# Neural-network predictions for possibly hypothetical materials

| compound | symmetry | case | theory | remark | result |
|---|---|---|---|---|---|
| non-crystalline Si₀.₇₂Y₀.₂₂Sc₀.₀₆O₁.₁₃₂N₀.₄₈₅ | - | - | ML-r2SCAN | a learned potential made the glass | estimated band gap E_g including band-tail states 3.54 eV |
| Na2NpTeO7 | Ama2, orthorhombic | Mg substitutional on Na (Mg(Na)) | ML-r²SCAN with HSE06 band edges | further charges may be stable | (1+/0) donor level above the valence band 2.40 eV |